Estimates for ideal, clean interfaces

We ran ML-r2SCAN+rVV10 on Fm-3m ScAs(100) on Fm-3m PbS(100) (remark: this method failed a lab check: work of separation) and found that its work of separation is 0.53 J/m².
We ran ML-r2SCAN+rVV10 on the CuAu(001)/molybdenum diboride (10-14) interface and found that its work of separation is 3.41 J/m².
We ran ML-r2SCAN+rVV10 on Sr(001) on TiSi2(010) (C54 structure) (remark: this method has passed no lab check, and failed one on pairs that react) and found that its work of separation is 1.83 J/m².
We ran ML-r2SCAN+rVV10 on the lithium hydride (100)/iridium triphosphide (100) interface and found that its work of separation is 0.47 J/m².
When the dihafnium sulfide (0001)/scandium monogermanide (111) interface is calculated with ML-r2SCAN+rVV10, the work of separation is 2.86 J/m².
When P4132 Mo3Al2C(100) on P21/c Ag2SiS3(001) is calculated with ML-r2SCAN+rVV10 (remark: this method failed a lab check: work of separation), the work of separation is 1.92 J/m².
We ran ML-r2SCAN+rVV10 on I-42d AgAlSe2(101) on P-4m2 AlInAs2(100) [zincblende (110)] and found that its work of separation is 0.55 J/m².
We ran ML-r2SCAN+rVV10 on the osmium(10-10)/bismuth metasilicate (110) interface (remark: this method failed a lab check: work of separation) and found that its work of separation is 1.89 J/m².
We ran ML-r2SCAN+rVV10 on the vanadium(100)/SrZn2P2(0001) interface (remark: this method failed a lab check: work of separation) and found that its work of separation is 2.81 J/m².
When the osmium(0001)/Ba3P2O8(0001) interface is calculated with ML-r2SCAN+rVV10 (remark: this method failed a lab check: work of separation), the work of separation is 0.54 J/m².
When the Hf3Al3C5(0001)/molybdenum mononitride (11-20) interface is calculated with ML-r2SCAN+rVV10, the work of separation is 3.56 J/m².
We ran ML-r2SCAN+rVV10 on the LaPb3(111)/nickel arsenide (10-11) interface and found that its work of separation is 1.87 J/m².
When the NbRh3(111)/NbPd3(112) interface is calculated with ML-r2SCAN+rVV10, the work of separation is 4.97 J/m².
When the LaZn(110)/iron carbide (010) interface is calculated with ML-r2SCAN+rVV10, the work of separation is 2.78 J/m².
We ran ML-r2SCAN+rVV10 on the CoGa3(111)/niobium digermanide (0001) interface and found that its work of separation is 2.43 J/m².
We ran ML-r2SCAN+rVV10 on Fd-3m LaNi2(100) on Fm-3m NaI(100) (remark: this method failed a lab check: work of separation) and found that its work of separation is 0.49 J/m².
We ran ML-r2SCAN+rVV10 on the zinc indium telluride (001)/cubic cadmium sulfide (100) interface and found that its work of separation is 0.79 J/m².
We ran ML-r2SCAN+rVV10 on the LiPd(10-11)/niobium digermanide (10-10) interface and found that its work of separation is 2.66 J/m².
When the AlGaN2(100) [wurtzite (11-20)]/Y3TaO7(010) interface is calculated with ML-r2SCAN+rVV10, the work of separation is 1.62 J/m².
We ran ML-r2SCAN+rVV10 on the zinc telluride (110)/copper tantalum sulfide (110) interface and found that its work of separation is 0.53 J/m².
We ran ML-r2SCAN+rVV10 on the barium bismuthate (010)/t-HfO2(100) interface and found that its work of separation is 2.01 J/m².
We ran ML-r2SCAN+rVV10 on Pm-3n Mo3Si(110) on I41/amd CaCrO4(101) (remark: this method failed a lab check: work of separation) and found that its work of separation is 2.27 J/m².
We ran ML-r2SCAN+rVV10 on the Nb4N5(001)/lithium(100) interface and found that its work of separation is 2.02 J/m².
When the Sr2PdO3(001)/trigonal praseodymium(III) oxide (0001) interface is calculated with ML-r2SCAN+rVV10, the work of separation is 1.16 J/m².
When the PtSb(10-10)/calcium selenide (100) interface is calculated with ML-r2SCAN+rVV10 (remark: this method failed a lab check: work of separation), the work of separation is 0.37 J/m².
When Ag(001) on B-ended W2B(001) (CuAl2 structure) is calculated with ML-r2SCAN+rVV10 (remark: this method has passed no lab check, and failed one on pairs that react), the work of separation is 2.38 J/m².
We ran ML-r2SCAN+rVV10 on the cesium lead chloride (100)/strontium orthotitanate (001) interface and found that its work of separation is 0.8 J/m².
When the molybdenum monoboride (001)/Ti9Se2(010) interface is calculated with ML-r2SCAN+rVV10, the work of separation is 3.11 J/m².
We ran ML-r2SCAN+rVV10 on the copper indium telluride (001)/Na4OI2(001) interface and found that its work of separation is 0.19 J/m².
We ran ML-r2SCAN+rVV10 on the NbRh3(110)/chromium aluminum carbide (0001) interface and found that its work of separation is 5.1 J/m².
When the YCuO2(11-20)/zinc oxide (10-10) interface is calculated with ML-r2SCAN+rVV10, the work of separation is 1.55 J/m².
When the zirconium molybdate (001)/indium monosulfide (100) interface is calculated with ML-r2SCAN+rVV10, the work of separation is 0.36 J/m².